{"compound": "Hf4CuSi4 on InGaP2(001)", "method": "ML-r2SCAN", "interfacial energy [J m⁻²]": 0.25}